Machine-learning estimates, not calculations

CaF2 (Fm-3m), Zr migration by the vacancy mechanism, fluorite-type, on Ca's site, paired with a vacancy of Ca, charge 0; ML-DFT (r2SCAN); migration barrier: 2.7 eV